formula  method  remark  Young's modulus (Y) [GPa]
non-crystalline NbBC (atomic ratio Nb:B:C = 5:5:90)  ML-r²SCAN  a learned potential made the glass; the modulus is about 15% above a fully relaxed glass's  225